Formula & Theory & Remark & Valence offset (film less substrate) [eV] \\
\hline
F-43m AlAs(100) on P-3m1 SnSe2(0001) & ML-r2SCAN+rVV10 with HSE06 band edges & - & 0.4 \\
film of InGaO$_3$(11$\bar{2}$0) (P6$_3$/mmc) on AlInP$_2$(112) (P$\bar{4}$m2) [zincblende (110)] & ML-r2SCAN+rVV10 with HSE06 band edges & - & -2.5 \\
P-4m2 HgCdTe2(001) [zincblende (100)] on I41/amd NbBO4(110), fit 2 & ML-r2SCAN+rVV10 with HSE06 band edges & - & 4.0 \\
R-3m RbLaO2(10-14) on P42/mnm MgTa2O6(100) & ML-r2SCAN+rVV10 with HSE06 band edges & - & 2.6 \\
film of RbMnF$_3$(100) (Pm$\bar{3}$m) on InGaP$_2$(100) (P$\bar{4}$m2) [zincblende (110)] & ML-r2SCAN+rVV10 with HSE06 band edges & - & -1.3 \\
P21/c Ba2TiO4(10-1) on F-43m CdSe(110) & ML-r2SCAN+rVV10 with HSE06 band edges & - & -1.6 \\
Pm-3m SrTiO3(100) on Fd-3m Si(110), fit 2 & ML-r2SCAN+rVV10 with HSE06 band edges & - & -2.5 \\
P63/mmc GaS(0001) on Cmc21 K2Se3(010) & ML-r2SCAN+rVV10 with HSE06 band edges & - & -1.3 \\
film of Si(100) (Fd$\bar{3}$m) on BaSnO$_3$(110) (Pm$\bar{3}$m), coincidence cell 2 & ML-r2SCAN+rVV10 with HSE06 band edges & - & 2.8 \\
film of GaSb(110) (F$\bar{4}$3m) on MgF$_2$(110) (P4$_2$/mnm) & ML-r2SCAN+rVV10 with HSE06 band edges & - & 6.7 \\
film of Ba$_2$BiSbO$_6$(01$\bar{1}$2) (R$\bar{3}$) on SrSe(100) (Fm$\bar{3}$m) & ML-r2SCAN+rVV10 with HSE06 band edges & - & -0.3 \\
film of Sb$_2$S$_3$(100) (Pnma) on CeO$_2$(110) (Fm$\bar{3}$m) & ML-r2SCAN+rVV10 with HSE06 band edges & - & 1.6 \\
P21/m ZrSe3(001) on Fd-3m Si(100) & ML-r2SCAN+rVV10 with HSE06 band edges & - & -0.1 \\
I-42d CuPN2(101) on Fd-3m La2Zr2O7(110) & ML-r2SCAN+rVV10 with HSE06 band edges & - & 1.4 \\
R-3m RbSmO2(0001) on F-43m BeS(111)B & ML-r2SCAN+rVV10 with HSE06 band edges & 4f levels left out & 2.6 \\
Fm-3m Mg2Si(110) on Ia-3 La2O3(110) & ML-r2SCAN+rVV10 with HSE06 band edges & - & 3.6 \\